Machine-learning estimates, not calculations

With surrogate r2SCAN, we obtain for Sc interstitial, q = +3 in AlN (P63mc) (wurtzite) a migration energy of 1.73 eV.
With ML-r2SCAN, we obtain for Co on interstitial sites in the +3 charge state in orthorhombic Si2N2O a long-range migration barrier of 0.73 eV.
Calculations on Co on Si moving with a neighbouring V_Si in TiSi2 (C54) with ML-predicted r2SCAN yield a migration enthalpy of 1.16 eV.
Calculations on O-site P with an adjacent O vacancy in charge state -1 in SiO2 (P3221) (α-quartz) with ML-r2SCAN yield a hopping barrier for long-range diffusion of 4.73 eV.
With ML-estimated r2SCAN, we obtain for vacancy-assisted Mn on Ga sites (with V_Ga) in the -4 charge state in wurtzite GaN a migration barrier of 2.04 eV.
Calculations on the interstitial Si atom in the -2 charge state in Al2O3 (R-3c) (corundum) with surrogate r2SCAN yield a migration barrier of 1.9 eV.
Calculations on Bi on interstitial sites with charge +5 in ZrSiO4 (zircon-type) with ML-r2SCAN yield a kinetic barrier to long-range diffusion of 1.84 eV.
With estimated HSE06, we obtain for the +2 state of interstitial Ru in bulk hexagonal BN a migration barrier of 0.88 eV.
With ML-predicted r2SCAN, we obtain for Pd_Si with a neighbouring V_Si in orthorhombic NiSi a migration barrier of 1.86 eV.
Calculations on the Hf_Zn-V_Zn pair in charge state 0 in zinc-blende ZnTe with estimated r2SCAN yield a rate-limiting migration barrier of 1.46 eV.
Calculations on Y substituting Mg and migrating via a Mg vacancy with charge -1 in rock-salt MgO with estimated r2SCAN yield a migration enthalpy of 2.93 eV.
With ML-estimated r2SCAN, we obtain for vacancy-assisted Zr on Si sites (with V_Si) in CoSi2 (Fm-3m) (fluorite-type) a migration barrier of 2.21 eV.
Calculations on interstitial Co, q = 0 in zinc-blende GaAs with ML-r2SCAN yield a rate-limiting migration barrier of 0.29 eV.
Calculations on Br migration by the vacancy mechanism in Ga2O3 (C2/m) (β-phase, on O's site, paired with a vacancy of O, charge +1) with ML-predicted r2SCAN yield a migration enthalpy of 3.74 eV.
Calculations on Ga on interstitial sites [+3] in diamond with estimated HSE06 yield an activation energy for migration of 2.26 eV.
Calculations on vanadium hopping between interstitial positions in wurtzite beryllium oxide (2+ charge state) with ML-estimated r²SCAN yield a migration barrier of 1.94 eV.
Calculations on vacancy-mediated S diffusion in SiC (F-43m) (3C, on C's site, paired with a vacancy of C, charge 0) with surrogate r2SCAN yield a hopping barrier for long-range diffusion of 4.24 eV.
With estimated HSE06, we obtain for interstitial Ti atoms in charge state +1 in ZnO (P63mc) (wurtzite) an energy barrier for diffusion (excluding formation) of 1.08 eV.
Calculations on vacancy-assisted Pt on C sites (with V_C) in TaC (Fm-3m) (rock-salt) with ML-r2SCAN yield a migration enthalpy of 4.18 eV.
Calculations on Te_O bound to a nearest-neighbour O vacancy carrying total charge +2 in ZrO2 (P21/c) (monoclinic) with ML-HSE06 yield a migration energy of 2.7 eV.
With ML-r2SCAN, we obtain for Br_O + V_O complex in the -1 charge state in monoclinic HfO2 a migration barrier of 3.55 eV.
Calculations on substitutional N on the O sublattice diffusing with a O vacancy carrying total charge -1 in In2O3 (bixbyite) with ML-estimated r2SCAN yield a long-range migration barrier of 2.33 eV.
Calculations on the Si_Cd-V_Cd pair in charge state -2 in CdTe (F-43m) (zinc-blende) with ML-estimated HSE06 yield a long-range migration barrier of 1.83 eV.
With estimated r2SCAN, we obtain for the Cd_Ga–V_Ga complex [-4] in zinc-blende GaSb an energy barrier for diffusion (excluding formation) of 1.98 eV.